Estimated by a model fitted to DFT

## fcc Pd(100)/B2 VTc(110) junction
surrogate r2SCAN+rVV10 results
work of separation: 4.92 J m⁻²

## rock-salt InTe(100)/cubic Ir(111) junction
surrogate r2SCAN+rVV10 results
work of separation: 2 J m⁻²

## tetragonal Mo₂B(101)/D022 NbGa₃(112) junction
surrogate r2SCAN+rVV10 results
work of separation: 3.77 J m⁻²

## tetragonal ZnSnP₂(110)/CsCl-type TlCl(110) junction
surrogate r2SCAN+rVV10 results
work of separation: 0.6 J m⁻²

## cubic Mo₃Ge(111)/tetragonal MoSi₂(110) junction
surrogate r2SCAN+rVV10 results
work of separation: 4.09 J m⁻²

## C2/m Ni3Sn4(100) on R-3m KNdS2(0001)
surrogate r2SCAN+rVV10 results
remark: this method failed a lab check: work of separation
work of separation: 0.51 J m⁻²

## hexagonal Zr₅Al₃C(10-10)/perovskite LaLuO₃(100) junction
surrogate r2SCAN+rVV10 results
remark: this method failed a lab check: work of separation
work of separation: 1.93 J m⁻²

## cubic SrSe(100)/antifluorite K₂S(111) junction
surrogate r2SCAN+rVV10 results
work of separation: 0.34 J m⁻²

## orthorhombic PdSi(111)/tetragonal FePd(001) junction
surrogate r2SCAN+rVV10 results
work of separation: 4.2 J m⁻²

## hexagonal Zr(0001)/cubic Li₂Se(110) junction
surrogate r2SCAN+rVV10 results
remark: this method failed a lab check: work of separation
work of separation: 1.21 J m⁻²

## Fm-3m Pd(100) on Fm-3m ThGe(100)
surrogate r2SCAN+rVV10 results
work of separation: 3.78 J m⁻²

## orthorhombic CoB(001)/rhombohedral Bi(0001) junction
surrogate r2SCAN+rVV10 results
work of separation: 1.6 J m⁻²

## tetragonal Ni₃P(110)/antiperovskite Na₃OCl(100) junction
surrogate r2SCAN+rVV10 results
remark: this method failed a lab check: work of separation
work of separation: 1.14 J m⁻²

## P213 CoSi(110) on R-3m Bi3Se4(0001)
surrogate r2SCAN+rVV10 results
work of separation: 1.06 J m⁻²

## rhombohedral Ga₂O₃(10-11)/trigonal BaMg₂As₂(0001) junction
surrogate r2SCAN+rVV10 results
work of separation: 1.68 J m⁻²

## tetragonal Cs₂HgO₂(110)/orthorhombic ScAlN₂(100) [wurtzite (11-20)] junction
surrogate r2SCAN+rVV10 results
work of separation: 1.45 J m⁻²

## B2 TiRe(111)/fluorite-type PrH₂(110) junction
surrogate r2SCAN+rVV10 results
work of separation: 2.91 J m⁻²

## TiAl(101) on top of Al-ended 312 MAX-type Ti₃AlC₂(0001)
surrogate r2SCAN+rVV10 results
remark: this method has passed no lab check, and failed one on pairs that react
work of separation: 3.16 J m⁻²

## orthorhombic BaTiO₃(100)/cubic CsCl(100) junction
surrogate r2SCAN+rVV10 results
work of separation: 0.59 J m⁻²

## cubic LuRh₂(100)/cubic LaRu₂(100) junction
surrogate r2SCAN+rVV10 results
work of separation: 4.33 J m⁻²

## trigonal SrMg₂Bi₂(0001)/rhombohedral Fe₂O₃(01-12) junction
surrogate r2SCAN+rVV10 results
work of separation: 1.17 J m⁻²

## fcc Au(100)/tetragonal W₂B(101) junction
surrogate r2SCAN+rVV10 results
work of separation: 3.57 J m⁻²

## orthorhombic RuB₂(100)/cubic HfB₁₂(111) junction
surrogate r2SCAN+rVV10 results
work of separation: 4.68 J m⁻²

## Pmc21 AlInN2(010) [wurtzite (10-10)] on P2/c InNbO4(010)
surrogate r2SCAN+rVV10 results
work of separation: 2.19 J m⁻²

## orthorhombic BeSiN₂(010)/half-Heusler ThNiSn(110) junction
surrogate r2SCAN+rVV10 results
work of separation: 1.87 J m⁻²

## orthorhombic NiGe(101)/TiSi2-type RuAl₂(101) junction
surrogate r2SCAN+rVV10 results
remark: this method failed a lab check: work of separation
work of separation: 3.22 J m⁻²

## Pnma CaSnO3(001) on Pm-3m RbCaF3(110)
surrogate r2SCAN+rVV10 results
work of separation: 1.14 J m⁻²

## tetragonal V₃B₂(100)/tetragonal ScPO₄(110) junction
surrogate r2SCAN+rVV10 results
remark: this method failed a lab check: work of separation
work of separation: 1.51 J m⁻²

## bcc Cs(100)/cubic NaBr(100) junction
surrogate r2SCAN+rVV10 results
remark: this method failed a lab check: work of separation
work of separation: 0.25 J m⁻²

## Cmcm ZrSi2(001) on P6/mmm BaAg5(10-10)
surrogate r2SCAN+rVV10 results
work of separation: 1.8 J m⁻²

## P63mc GaN(11-20) on Cmc21 Ca3Ti2O7(100)
surrogate r2SCAN+rVV10 results
work of separation: 2.35 J m⁻²

## tetragonal AgGaSe₂(101)/cubic PbS(110) junction
surrogate r2SCAN+rVV10 results
work of separation: 0.53 J m⁻²